formula & space group & method & direction-averaged linear expansion coefficient αL(300 K) computed with the r2SCAN functional [ppm/°C] \\
\hline
GaO & Pnnm & ML-r2SCAN+rVV10, quasi-harmonic to first order & 10.1 \\